These notes report only estimates from a machine-learned model of what the named methods would give, not calculations or measurements. Some random noise has been added.

The entry for a vacancy whose nearest neighbours include three S in Si after capturing Cl at an interstitial site records the ML-predicted HSE06 trapping energy (energy released when the neutral cluster binds one more neutral interstitial) as 4.2 eV.
The ML-predicted HSE06 result for the neutral-pair binding energy of the F-on-Ge substitution and a single S atom replacing Si in adjacent positions in the SiGe, ordered as zinc blende (the real alloy is random) lattice is 2.0 eV.
ML-predicted HSE06 pair binding energy (energy of the isolated neutral defects minus that of the neutral pair) for O at an interstitial site with the Zr_i defect as its nearest neighbour in SiGe (F-43m): 0.87 eV.
Going by ML-predicted HSE06, the vacancy-dopant cluster binding energy (amount by which the neutral cluster lies below all its isolated neutral parts) for a dopant-vacancy complex of composition SnBi3V in silicon should be 6.0 eV.
Entry for the Sb3V complex in silicon after capturing one Ta atom in an interstitial position (remark: all defects neutral): ML-predicted HSE06 interstitial-to-cluster binding energy = 2.31 eV.
The value we adopt for the ML-predicted HSE06 pair binding energy of an interstitial S atom and the Fe_Si substitutional defect side by side in SiGe, ordered as zinc blende (the real alloy is random) (remark: all defects neutral) is 0.96 eV.
With exchange and correlation described by ML-predicted HSE06, the trapping energy (energy released when the neutral cluster binds one more neutral interstitial) for an interstitial Ni atom attached to a vacancy whose nearest neighbours include four B in germanium is 1.45 eV.
In the ML-predicted HSE06 description of the vacancy-centred P2BeV cluster in silicon, the total binding energy (energy released on assembling the neutral cluster from isolated neutral defects) is 5.06 eV.
The table lists the ML-predicted HSE06 pair dissociation energy (energy needed to split the neutral pair into isolated neutral defects) for the 1NN complex of the Ga_Si substitutional defect with substitutional Pd on the Si site in SiGe, ordered as zinc blende (the real alloy is random) as about 0.3 eV.
Checked the ML-predicted HSE06 trap binding energy (last interstitial only, all species neutral, positive if trapped) for the Sc interstitial trapped by a dopant-vacancy complex of composition Se3V in Si and got about 1.8 eV.
With exchange and correlation described by ML-predicted HSE06, the binding energy (energy released when two neutral defects form a neutral pair) for the first-neighbour pair formed by the F_i defect and a single Mn interstitial in SiGe (F-43m) is about 0.2 eV.
The ML-predicted HSE06 number for the complex binding energy (sum of the two neutral formation energies minus that of the neutral pair) of the nearest-neighbour configuration of a single W atom replacing Si and W substituting for Ge in SiGe, ordered as zinc blende (the real alloy is random) is about 1.74 eV.
The ML-predicted HSE06 overall cluster binding energy (all species neutral, positive when more stable than the fully separated parts) for a complex of one vacancy and one P and three Sb on adjoining lattice sites in Si is 6.4 eV.
Method: ML-predicted HSE06; property: capture energy (drop in energy on adding one neutral interstitial to the neutral cluster); structure: the N interstitial bound to the ZnV cluster in Ge (Fd-3m); value: 3.4 eV.
The entry for one vanadium atom in place of a host Ge atom in the first coordination shell of a single Al interstitial in SiGe, ordered as zinc blende (the real alloy is random) records the ML-predicted HSE06 pair stabilization energy (energy saved by combining two neutral defects into a neutral complex) as about 2.1 eV.
Turning to SiGe, ordered as zinc blende (the real alloy is random) containing the Na-on-Ge substitution and an interstitial W atom as nearest neighbours, the ML-predicted HSE06 neutral binding energy (referenced to the two isolated neutral defects, positive if pairing is favoured) amounts to 2.3 eV.
This section concerns N at an interstitial site paired with an interstitial Ta atom at nearest-neighbour distance in SiGe, ordered as zinc blende (the real alloy is random), whose neutral complex binding energy in ML-predicted HSE06 is 1.84 eV.
